Learned estimates of DFT results for known or invented materials:

Calculations on Au/GaN (0001) with ML-r2SCAN yield an interface energy per unit area of 1.2 J m-2.
Calculations on CaMgSiGeO6 [Pca21] (at 300 K) with ML-r2SCAN yield a monoisotopic lattice thermal conductivity of 5 W/m·K.
With ML-r2SCAN+rVV10 with HSE06 band edges, we obtain for the NiAs-type RhTe (10-10)/cubic CdF2 (110) interface (remark: this method failed a lab check) an electron barrier height of 1.7 eV.
Calculations on amorphous Si49B26Cu25 oxide with ML-r2SCAN+rVV10 (remark: a learned potential made the glass) yield an E-modulus of 51 GPa.
With ML-r2SCAN, we obtain for a dilute Co solute in Au [Fm-3m] a solution energy relative to the elemental solute of 0.6 eV.
With ML-r2SCAN+rVV10, we obtain for monolayer Bi2Se3 on Ru(10-10) an ideal work of separation (unrelaxed) of 4.4 J m-2.
Calculations on the (111) surface of Ru2ZnAl [Fm-3m] with ML-r2SCAN yield a work function of 4.5 eV.
With an ML model of the study of adsorption in HSE06+D4 (starting from r2SCAN's structures), we obtain for the (10-10) surface of La2RhAs2 [P63/mmc] a F adsorption energy (HSE06+D4) of -2.1 eV.
With ML-r2SCAN+rVV10, we obtain for the tetragonal SnO2 (100)/monoclinic Cu2SnS3 (010) interface, lattice match 2 (remark: this method failed a lab check) an interface separation energy of 0.8 J m-2.
With ML-r2SCAN+U, we obtain for SnGeVO6 [P42nm] an effective hole mass of 9 m₀.
With ML-r2SCAN, we obtain for Zr5Zn3Ga [I4/mcm] a ΔHf of -0.4 eV/atom.
Calculations on non-crystalline Fe0.63W0.11B0.26 with ML-r2SCAN (remark: a learned potential made the glass) yield a formation energy relative to the pure elements of 0.1 eV/atom.
Calculations on the junction between Ca0.5Pb0.5Zr0.75Sn0.25O3 and BaSnO3 on YInO3(001) with an ML model of a dielectric-dependent hybrid + SOC (remark: this method failed a lab check) yield a ΔEv (Ca0.5Pb0.5Zr0.75Sn0.25O3 relative to BaSnO3) of 1.6 eV.
Calculations on Ca2Ga5PtSe9 [Fddd] with ML-G0W0 with spin-orbit coupling yield a predicted Eg of 1.5 eV.
With ML-RPBE, we obtain for a (211) slab of Gd3Pd6Sb5 [P-4m2] a RPBE adsorption energy of N of 0.3 eV.
With ML-r2SCAN+rVV10, we obtain for NdGeO2(AcO3) [P21/c] a ΔHf of -3.2 eV/atom.